Estimates, from a fitted model

For each compound: ML-estimated static dielectric constant; ML-estimated band gap energy [eV]
Na2Se2S7 = 8.4 2.31
ScPCo2O6 = 10.5 3.43
GdTiS3Cl = 18.4 1.41
Zr3SiO8 = 17.7 5.69
Eu3Al3Hg5Cl2O13 = 12.1 2.80
KLaGeO4 = 13.3 5.46
Ca2ZnWO6 = 22.8 3.61
BaBiO2(NO3) = 12.1 3.09